Neural-network predictions for possibly hypothetical materials (not calculations)

| crystal | symmetry | case | functional | remark | result |
|---|---|---|---|---|---|
| LaCuHgAl2 | I4mm | - | ML-DFT (r2SCAN) | - | shear modulus G 45 GPa |
| Ti6Ir17Ru10W3 | R32, #155 | - | ML-DFT (r2SCAN) | - | plasma energy 3.8 eV |
| Na12BiNb3O16(0001) surface | R3m, #160 | - | ML-DFT (r2SCAN) | - | surface energy σ 0.6 J/m² |
| amorphous SiO2/HfO2 stack with an oxide layer whose cations are 75% tantalum and 25% tungsten | - | - | ML-DFT (r2SCAN) | a learned potential made the glass; this method failed a lab check; the HfO2 is largely crystalline | Vth change -0.23 V |
| FeGeMoO6(100) surface | P42nm, #102 | - | an ML model of the study of adsorption in HSE06+D4 (starting from r2SCAN's structures) | - | ΔE_ads(OH) at the HSE06-D4 level 0.5 eV |
| Mg3CuIn | Pm-3m, #221 | - | ML-DFT (r2SCAN) | - | plasma energy 6.4 eV |
| Au6Ge5S9 | P2221 | (110) surface | ML-r2SCAN+rVV10 | - | surface energy σ 0.4 J/m² |
| NaC4ONH7Cl | C2/m | - | ML-r2SCAN and r2SCAN+rVV10 | - | ε(0) 3.8 |